Approximate values from a learned model for materials that may not exist

When FeSe2(101) on top of InP(110) is calculated with ML-r2SCAN+rVV10 (remark: this method failed a lab check), the work of separation is 0.8 J/m². We ran ML-r2SCAN+rVV10 on P4/mmm TiAlN2(001) [rock salt (100)] on Fm-3m BaF2(110), fit 2 (remark: this method failed a lab check) and found that its work of separation is 0.8 J/m². When TiAlN2(001) [rock salt (100)] on top of Ag3PO4(100) is calculated with ML-r2SCAN+rVV10 (remark: this method failed a lab check), the work of separation is 2.8 J/m². We ran ML-r2SCAN+rVV10 on MgTi2O5(110) on top of K3P(0001) (remark: this method failed a lab check) and found that its work of separation is 0.6 J/m².